# Values estimated by a neural network for materials that may not exist (not calculations)

amorphous 83SiO2–17B2O3 (mol%)
functional: ML-r²SCAN
remark: a learned potential made the glass
static dielectric constant: 3.65

(12-1) GdBiFe2S6 surface [P21/m, monoclinic]
functional: ML-r²SCAN
surface energy: 0.45 J/m²

(0001) CaGe(GaO3)2 surface [R-3, rhombohedral]
functional: an ML model of the study of adsorption in HSE06+D4 (starting from r²SCAN's structures)
adsorption energy of NH3 by HSE06+D4: -0.90 eV

Co(0001) on Ga2O3(11−20) (corundum structure)
functional: ML-r²SCAN+rVV10
remark: this method failed a lab check
work of separation: 1.74 J/m²

a-Si0.79Ge0.21O1.381N0.413
functional: ML-r²SCAN with HSE06's shift
remark: a learned potential made the glass; this method failed a lab check
predicted Tauc gap: 4.82 eV

Ti(0001)/YTaO4(010)
functional: ML-r²SCAN+rVV10 with HSE06 band edges
electron barrier: 1.20 eV

Ca7AlMo8O32 [P1, triclinic]
functional: ML-r²SCANh
formation energy: -2.64 eV per atom

(011) Ti2VSbN surface [Cmcm, orthorhombic]
functional: ML-r²SCAN
work function: 3.83 eV

SnAl10 [Fd-3m, cubic], Al/Sn site exchange, charge: 0
functional: ML-r²SCAN
energy to exchange two nearby atoms: 0.26 eV

Cs3La2PuTe6 [C2/m, monoclinic], at 300 K
functional: ML-r²SCAN+rVV10
isotopically pure lattice thermal conductivity: 1.45 W/(m K)

Mg4Sb2O9 [P63/m, hexagonal], V_O
functional: ML-HSE
remark: further charges may be stable
transition level above valence band (0/-1): 4.73 eV

LaCu5Al [P4/mmm, tetragonal]
functional: ML-r²SCAN
plasma frequency: 4.83 eV

In0.25Ga0.75Sb/AlSb on InAs0.8125Sb0.1875(110)
functional: ML-HSE06 + SOC
remark: this method failed a lab check
electron barrier from the first layer into the second: 0.63 eV

Ba2Al3FeS8 [P-3m1, trigonal], Br_S
functional: ML-HSE
remark: further charges may be stable
transition level above valence band (+1/0): 1.40 eV

Ba3SiO5 [I4/mcm, tetragonal], B_Si
functional: ML-r²SCAN with HSE06 band edges
remark: further charges may be stable
transition level above valence band (0/-1): 0.88 eV

Zn2LiAlO4 [P-1]
functional: ML-r²SCAN
bulk modulus: 121 GPa